Values estimated by a neural network (not first-principles results).

Task: estimate the ML-r²SCAN result for K3SrZn4 [P4/mmm, #123].
Answer: rms Fermi velocity 6.06 ×10⁵ m/s

Q: What does ML-r²SCAN give for CaAlO2 [Imma, #74]?
A: The rms Fermi velocity is 6.35 ×10⁵ m/s.

Task: estimate the ML-r2SCAN+rVV10 result for LuTe7Mo2Ru2 [Pm].
Answer: rms Fermi velocity 2.27 ×10⁵ m/s

Task: estimate the ML-r²SCAN result for Ga5SbSi [P4/mmm, #123].
Answer: rms Fermi velocity 11.6 ×10⁵ m/s